Estimates, from a fitted model

Columns: ML-estimated fundamental gap [electronvolts]; ML-estimated bulk modulus [GPa]; ML-estimated Young's modulus [GPa]; ML-estimated rigidity modulus [GPa]
NaNd3Ge0.95Si0.05S7 is 2.73 64 78 30.6
Ba1.8Sr0.2CuRhO6 is 0.45 109 102 38.5
Rb2WS3 is 1.56 20.3 27.0 10.5
Hf0.5Zr0.5Cl4 is 4.55 12.3 19.8 7.8
Tb3WI2.7Br0.3O6 is 2.60 63 77 30.3
Na2K3GeAs3 is 1.18 23.0 30.9 12.3
Zn0.8Mn0.2Ga2S4 (space group No. 121) is 3.27 56 73 28.4
K2Ba3Mn3Bi12Se25 is 0.67 38.4 45.2 18.1